compound & space group & theory & net magnetization [Bohr magnetons per atom] \\
\hline
Tl2ThZr4Si2P2 & I4/mmm & ML-DFT-r2SCAN & 0.000 \\